{"compound": "ZrC(100)/1L-GaTe contact", "method": "ML-r²SCAN+rVV10 with HSE06 band edges", "remark": "this method failed a lab check", "electron barrier [eV]": 0.49}
{"compound": "ZrSiSe/1L-InSe contact", "method": "ML-r²SCAN+rVV10 with HSE06 band edges", "remark": "this method failed a lab check", "electron barrier [eV]": 0.83}
{"compound": "Ta(110)/1L-MoS2 contact", "method": "ML-r²SCAN+rVV10 with HSE06 band edges", "remark": "this method failed a lab check", "electron barrier [eV]": 0.88}
{"compound": "Ta2Se/1L-MoSSe (Se side down) contact", "method": "ML-r²SCAN+rVV10 with HSE06 band edges", "remark": "this method failed a lab check", "electron barrier [eV]": 0.41}